Output of a DFT surrogate for real and hypothetical materials (not first-principles results):

Pnma Co2Si(001) on Aea2 Si2CN4(100) by ML-r2SCAN+rVV10 with HSE06 band edges (remark: this method failed a lab check) => φBn 3.41 eV
SrWTeO5F2 (P21/c, no. 14), Cl dopant on an O site (ClO) by ML-r2SCAN with HSE06 band edges (remark: further charges may be stable) => transition level ε(+/0) measured from the VBM 3.01 eV
Li2BaMg(PO4)2 (P-3, no. 147) by ML-r²SCAN => conduction-band effective mass 0.51 m₀
a-Ge34Si45Te21 (at.%) by ML-r2SCAN+rVV10 (remark: a learned potential made the glass) => mass density (ρ) 4.32 g/cm³
RbNbO3 (R-3) by ML-r²SCAN => ion-clamped dielectric constant (r²SCAN) 3.54
monolayer WS2 on VN(100) by ML-r2SCAN+rVV10 with HSE06 band edges (remark: this method failed a lab check) => φBn 0.30 eV
TiPt3La2 (P-3m1, no. 164) by ML-r²SCAN => predicted electronic band gap 0.00 eV
a-Ge16Se56S28 (at.%) by ML-r2SCAN+rVV10 (remark: a learned potential made the glass) => Young's modulus 11.6 GPa
SrRh6As4 (P-6m2, no. 187), (11-21) facet by an ML model of the study of adsorption in HSE06+D4 (starting from r2SCAN's structures) => OH adsorption energy (HSE06+D4) -0.63 eV
Yb12TiO20 (I23, no. 197) by ML-HSE => electronic part of the relative permittivity (εel) 3.85
TbFe8Co4 (I4/mmm, no. 139), (101) facet by ML-r²SCAN => vacuum work function 3.89 eV
P4/nmm SrHBr(001) on R-3m Ge4As2Te7(0001) by ML-r2SCAN+rVV10 (remark: this method failed a lab check) => separation work 0.22 J/m2
Os(0001) deposited on K2NiF4-type Sr2TiO4(001) by ML-r2SCAN+rVV10 with HSE06 band edges => φBn 1.01 eV
a-Sb18Se41S41 (at.%) by ML-r2SCAN+rVV10 (remark: a learned potential made the glass) => energy of formation ΔEf 0.01 eV/atom
Ba4GeAs4 (P-43n, no. 218) by ML-r²SCAN => εs 18.4
GaHfSe3 (P-3m1, no. 164) by ML-r2SCAN+D4 => enthalpy of formation -1.18 eV/atom
largely disordered AlTl on amorphous ZrO2 with 2 O/nm² between them by ML-r²SCAN (remark: a learned potential made the glass; this method failed a lab check) => EWF 3.62 eV
La4Ge9Ga24 (Cmc21, no. 36) by ML-r²SCAN => modulus of rigidity (G) 39.0 GPa
Pnma Pt3Ge2(100)/I-42d ZnSnAs2(110) interface by ML-r2SCAN+rVV10 with HSE06 band edges (remark: this method failed a lab check) => φBn 0.26 eV
La2Se5 (P1, no. 1) by ML-HSE06 with spin-orbit coupling => predicted electronic band gap 0.87 eV
Pb5TeS4 (I4/m), (001) surface, from the bulk band edges by ML-r2SCAN+rVV10 => IP 4.46 eV
BaCo2(AsO4)2 (P21/c, no. 14) by ML-r2SCAN+U => modulus of rigidity (G) 27.7 GPa
Y8Ag4Ga3Zn (Pm-3m, no. 221), neutral Ga vacancy (VGa), Ga-rich growth conditions by ML-GGA-PBEsol => energy of formation 2.45 eV
Cmcm NaAlF4(010) deposited on I-4 Cu2ZnSnS4(001), coincidence cell 3 by ML-r2SCAN+rVV10 (remark: this method failed a lab check) => separation work 0.37 J/m2
Bi3AsTe3S3 (R3m), (11-20) surface by ML-r²SCAN => energy of hydrogen adsorption with the regularized-restored SCAN (r²SCAN) functional 0.43 eV
a-(BaO)0.69(ZrO2)0.31 by ML-r2SCAN+rVV10 (remark: a learned potential made the glass) => mass density (ρ) 5.34 g/cm³
Na2Se (Fm-3m, no. 225), Sr dopant on a Na site (SrNa), in the growth environment that most promotes this defect by ML-r2SCAN+rVV10 with HSE06 band edges (remark: further charges may be stable) => E_form (EF at midgap) -0.45 eV
amorphous Zr78Ta13Si9 oxide by ML-r²SCAN (remark: a learned potential made the glass) => static relative permittivity 21.1
Ti2PtB3 (P-3m1, no. 164), neutral Pt vacancy (VPt), Pt-rich growth conditions by ML-r²SCAN => energy of formation 1.71 eV
SnPb2O3 (C2, no. 5), (001) facet, from the bulk band edges by ML-HSE => IP 4.62 eV
NiMnCl4 (P2/m, no. 10) by ML-r2SCAN+U => bulk modulus B 19.5 GPa
I41/amd ScPO4(100) on Fd-3m Si(111), fit 2 by ML-r2SCAN+rVV10 (remark: this method failed a lab check) => separation work 1.02 J/m2